These calculated values have been blurred a little, so none is exact

We ran approximate HSE06 on F substituting for O and one Zr atom in place of a host Hf atom side by side in monoclinic HfO2 and found that its association energy for F_O(+1) + Zr_Hf(0) → F_O–Zr_Hf(+1) is -0.41 eV.

We ran approximate HSE06 on the complex formed by a C antisite on the Si site and vanadium incorporated on the Si sublattice in 4H-silicon carbide (space group P63mc) and found that its binding energy (positive if they attract) (between neutral defects) is 0.63 eV.